According to an ML model of a learned potential, amorphous La51Si49 oxynitride with 20% N has a density (d) of 4.82 g/cm^3.
At the ML model of a learned potential level, 88.9SiO2–8.9Y2O3–2.2Al2O3 glass (mol%) shows a density (d) of 2.64 g/cm^3.
At the ML model of a learned potential level, 91.9SiO2–8.1Al2O3 glass (mol%) shows a density (d) of 2.23 g/cm^3.
At the ML model of a learned potential level, Si0.49Y0.39La0.12O1.226N0.346 glass shows a density (d) of 4.27 g/cm^3.